Estimates, from a fitted model

Columns: ML-estimated band gap [eV]; ML-estimated highest phonon frequency [THz]; ML-estimated energy of formation [eV per atom]; ML-estimated bulk modulus [GPa]; ML-estimated fusion temperature [K]
BaTl2GeSe4 | 1.75 8.09 -0.9 25.5 1100
EuLa2O4 | 2.26 14.8 -3.6 98 2200
Na2PdSe2S4 | 1.77 12.5 -0.58 22.6 670
Li3AuI2O8 | 2.70 23.9 -1.0 43.2 810
K0.75Li1.25In2GeS6 | 3.30 13.5 -0.9 26.2 1100
Ge2MgNa3.2Se6Tl0.8 | 2.22 9.59 -0.9 30.1 930
Y0.78Bi1.22O3 | 2.94 19.6 -2.3 76 1500
Gd0.18Y0.82VO4 (space group I41/amd, no. 141) | 3.72 26.8 -3.2 129 2000